crystal	space group	method	n_∞
K2PbCdF6	Fm-3m	ML-r²SCAN shifted to the HSE06 gap	1.56
Tl2CaMnI6	R-3, no. 148	ML-r²SCAN+U+rVV10 shifted to the HSE06 gap	2.1
AgCoH4	P21/c, no. 14	ML-r²SCAN+U shifted to the HSE06 gap	2.7
Nd2Sc2S5O13	C2/m, no. 12	ML-r²SCAN shifted to the HSE06 gap	1.9
Na2Hf(GaO3)2	C2/m, no. 12	ML-r²SCAN shifted to the HSE06 gap	1.8
SnGe2Te3	Cm, no. 8	ML-r²SCAN+rVV10 shifted to the HSE06 gap	5.6
RbLiPuBr5	C2/c, no. 15	ML-r²SCAN+rVV10 shifted to the HSE06 gap	1.7
Cs6PbI8	R-3	ML-r²SCAN+rVV10 shifted to the HSE06 gap	1.9